Estimated by a model fitted to DFT

3C-silicon carbide, boron-arsenic pair (B_Si–As_C); ML-estimated HSE06 hybrid DFT; binding energy Eb for (As_C-B_Si)[0] formed from As_C[+1] + B_Si[−1] (positive means attraction) 1.64 eV
monoclinic hafnia [P21/c, No. 14], barium-boron pair (Ba_Hf–B_Hf); ML-HSE06 hybrid DFT; binding energy Eb for (B_Hf-Ba_Hf)[−1] formed from B_Hf[−1] + Ba_Hf[0] (positive means attraction) 2.43 eV
sapphire (aluminum oxide), zirconium-iron pair (Zr_Al–Fe_Al); estimated HSE06 hybrid DFT; binding energy Eb for neutral pair from neutral constituents (positive means attraction) 2.9 eV
β-gallium(III) oxide [C2/m, No. 12], lithium-zirconium pair (Li_i–Zr_Ga); surrogate HSE06 hybrid DFT; binding energy Eb for (Zr_Ga-Li_i)[+2] formed from Zr_Ga[+1] + Li_i[+1] (positive means attraction) -0.39 eV
aluminum nitride, carbon-tin pair (C_i–Sn_Al); ML-estimated HSE06 hybrid DFT; binding energy Eb for (Sn_Al-C_i)[−1] formed from Sn_Al[+1] + C_i[−2] (positive means attraction) 1.83 eV
indium phosphide, germanium interstitial migration, q=0; ML-r2SCAN meta-GGA; migration barrier 0.89 eV
β-silicon nitride [P63/m, No. 176], zirconium-calcium pair (Zr_Si–Ca_Si); surrogate HSE06 hybrid DFT; binding energy Eb for neutral pair from neutral constituents (positive means attraction) 0.56 eV
cubic yttria, potassium-carbon pair (K_i–C_O); surrogate HSE06 hybrid DFT (remark: shallow levels aren't counted); E(0/+1) - E_VBM 3.02 eV
zinc oxide, hydrogen-iodine pair (H_i–I_O); ML-estimated HSE06 hybrid DFT; binding energy Eb for (I_O-H_i)[+2] formed from I_O[+1] + H_i[+1] (positive means attraction) -0.43 eV
h-BN [P63/mmc], Sc incorporated on the B sublattice next to Zn incorporated on the B sublattice; ML-estimated HSE06 hybrid DFT; binding energy Eb for (Sc_B-Zn_B)[+1] formed from Sc_B[0] + Zn_B[+1] (positive means attraction) 0.95 eV
monoclinic HZO [Pc, No. 7], rhenium-nitrogen pair (Re_Zr–N_O), ordered alloy; surrogate HSE06 hybrid DFT (remark: shallow levels aren't counted); E(−1/0) - E_VBM 4.03 eV
InGaZnO4 [P2/m], Ca on Ga's site next to Sn on Ga's site, an ordered alloy; ML-predicted HSE06 hybrid DFT; binding energy Eb for (Ca_Ga-Sn_Ga)[+1] formed from Ca_Ga[0] + Sn_Ga[+1] (positive means attraction) 0.14 eV
monoclinic zirconium dioxide, diffusion of the I_O-v_O complex, q=+1; ML-estimated r2SCAN meta-GGA; migration barrier 2.82 eV
silicon, cobalt-antimony pair (Co_i–Sb_Si); ML-HSE06 hybrid DFT; binding energy Eb for (Sb_Si-Co_i)[+2] formed from Sb_Si[+1] + Co_i[+1] (positive means attraction) -0.46 eV
alpha-quartz silica [P3221, No. 154], copper-arsenic pair (Cu_i–As_Si); ML-estimated HSE06 hybrid DFT; binding energy Eb for (As_Si-Cu_i)[+1] formed from As_Si[0] + Cu_i[+1] (positive means attraction) 0.97 eV
gallium nitride, gallium-fluorine pair (Ga_i–F_N); estimated HSE06 hybrid DFT (remark: shallow levels aren't counted); E(−1/0) - E_VBM 3.1 eV
rutile TiO2 [P42/mnm], Mn on Ti's site next to Ti on O's site; estimated HSE06 hybrid DFT; binding energy Eb for (Mn_Ti-Ti_O)[+1] formed from Mn_Ti[−1] + Ti_O[+2] (positive means attraction) 1.1 eV
zinc telluride, zirconium-carbon pair (Zr_Zn–C_Zn); ML-estimated HSE06 hybrid DFT (remark: shallow levels aren't counted); E(−1/0) - E_VBM 1.96 eV
argutite (germania), magnesium-arsenic pair (Mg_Ge–As_O); ML-estimated HSE06 hybrid DFT; binding energy Eb for (As_O-Mg_Ge)[−3] formed from As_O[−1] + Mg_Ge[−2] (positive means attraction) -1.02 eV
rutile tin dioxide, lithium-oxygen pair (Li_i–O_Sn); ML-predicted HSE06 hybrid DFT (remark: shallow levels aren't counted); E(+2/+3) - E_VBM 0.49 eV